These calculated values have been blurred a little, so none is exact

Formula	Space group	Case	Theory	Remark	Result
zinc-blende BN	-	V_N vacancy paired with interstitial H	approximate HSE06	v_N–H_i can rearrange into a lower defect; v_N can rearrange into a lower defect	binding energy of the 0 complex 4.3 eV
monoclinic ZrO2	-	-5 state of the In_Zr-V_Zr pair	approximate r2SCAN	The guest and the vacancy have formal charges of one sign, so they may repel, and be kept together only by the definition	migration enthalpy (along [0 0 1]) 1.77 eV
HfO2	Pca21	Mg on the Hf site paired with a Hf vacancy in the -6 charge state, polar orthorhombic	approximate r2SCAN	The guest and the vacancy have formal charges of one sign, so they may repel, and be kept together only by the definition	migration barrier (along [0 0 1]) 1.98 eV
α-GaN	-	Ge substituting for Ga next to a V_N vacancy	approximate HSE06	-	binding energy of the neutral pair 1.34 eV
diamond cubic Si	-	Al on Si's site next to Te on Si's site	approximate HSE06	-	binding energy (attraction positive) for Al_Si(-1) + Te_Si(+1) → Al_Si–Te_Si(0) 1.39 eV
4H-SiC	P63mc	Sc on the Si sublattice and a single P atom replacing C on neighbouring sites	approximate HSE06	-	binding energy of the pair in charge state +1 0.15 eV
Al2O3	R-3c	Cl migration by the vacancy mechanism, corundum, on O's site, paired with a vacancy of O, charge +1	approximate r2SCAN	At the highest saddle the closed shell isn't the lowest electronic state	hopping barrier for long-range diffusion (within the (0 0 1) plane) 5.16 eV
HfZrO4	Pc	Y in place of one Hf atom beside a F atom occupying an O site, an ordered alloy	approximate HSE06	-	association energy for F_O(-1) + Y_Hf(-1) → F_O–Y_Hf(-2) 0 eV